Task: estimate the ML-DFT-r2SCAN result for NdScV2Mo3O17 [P-1, No. 2].
Answer: static dielectric constant 10.7